| Crystal | Space group | Theory | Remark | Result |
|---|---|---|---|---|
| Ca2ZnSb2 | Cmc2_1 | ML-r2SCAN+rVV10 shifted to the HSE06 gap | - | onset of direct absorption at 10 per μm 2.25 eV |
| SrNiSnF6 | P-31c | ML-r2SCAN+U | - | highest phonon frequency 458 cm-1 |
| MgCu5Mn7 | Imm2 | ML-DFT-r2SCAN | - | elastic constant (C11) 178 GPa |
| Ba2RhIrSb4 | Amm2 | ML-DFT-r2SCAN | probably metallic, and in good metals electrons carry most of the heat | minimum lattice thermal conductivity 0.466 W/(m K) |
| CaPdAg4 | P-6m2 | ML-DFT-r2SCAN | - | resistivity times mean free path 13.5 ×10⁻¹⁶ Ω m² |
| Dy2Ga3Si | Fmmm | ML-DFT-r2SCAN | - | mean sound speed 3.25 km/s |
| Ca2Sc3In6Cu12Pt4 | P2_1/m | ML-DFT-r2SCAN | - | mean interband ε2 from 800 to 2500 nm 45.7 |
| Ag2ZnGeTe3S | Cm | ML-r2SCAN+rVV10 shifted to the HSE06 gap | - | onset of direct absorption at 1 per μm 0.73 eV |